Estimates for ideal, clean interfaces

Co(0001) on OsO2(101) (rutile structure) by estimated r2SCAN+rVV10 (remark: this method has passed no lab check, and failed one on pairs that react) → work of interfacial separation per unit area 2.96 J m-2